# ML estimates for materials that may not exist (not first-principles results)

ML-DFT-r2SCAN run on Y2Mg3Ni2 [Cmmm] finished: estimated bandgap = 0.00 eV
ML-DFT-r2SCAN run on NaYPd6B [I4/m] finished: estimated bandgap = 0.00 eV
ML-DFT-r2SCAN run on Ca4Mg4ScZn11 [P2/m] finished: estimated bandgap = 0.00 eV
ML-DFT-r2SCAN run on Sr3LaIn4 [P4/mmm] finished: estimated bandgap = 0.00 eV
ML-r²SCAN+rVV10 run on Ra2ScO3Cl [P-421m] finished: estimated bandgap = 3.92 eV
ML-DFT-r2SCAN run on Y4Te2Se3 [P-3m1] finished: estimated bandgap = 0.00 eV
ML-r²SCAN+rVV10 run on CdSn2Te3S [I4mm] finished: estimated bandgap = 0.00 eV
ML-DFT-r2SCAN run on Rb2RuF8 [C2/m] finished: estimated bandgap = 1.38 eV
ML-DFT-r2SCAN run on Zr35Ti36IrGe36 [R-3m] finished: estimated bandgap = 0.00 eV
ML-DFT-r2SCAN run on WRhCu [Imm2] finished: estimated bandgap = 0.00 eV
ML-DFT-r2SCAN run on SrNb2O6 [P-31m] finished: estimated bandgap = 4.19 eV
ML-DFT-r2SCAN run on V12InGe8W3 [P6/mmm] finished: estimated bandgap = 0.00 eV
ML-r²SCAN+rVV10 run on MnN2O2 [P21/m] finished: estimated bandgap = 2.02 eV
ML-DFT-r2SCAN run on SrAuIn4 [Pmma] finished: estimated bandgap = 0.00 eV
ML-DFT-r2SCAN run on Zr2NiZn16 [R3m] finished: estimated bandgap = 0.00 eV
ML-DFT-PBEsol run on ZrH3 [Pm-3n] finished: estimated bandgap = 0.00 eV